Estimated by a model fitted to DFT

Compound, Functional, Remark, Work of separation (WoS) [J/m2]
Cmce Ga(100) on I4/mmm Bi2O2Se(103), estimated r2SCAN+rVV10, this method failed a lab check: work of separation, 0.79
indium monotelluride (100) on an aluminum(100) substrate, estimated r2SCAN+rVV10, -, 0.9
Pm-3m TmIn3(100) on C2/m Y2Si2O7(110), estimated r2SCAN+rVV10, this method failed a lab check: work of separation, 1.12
lutetium(0001) on a LaGa2(10-12) substrate, estimated r2SCAN+rVV10, -, 2.4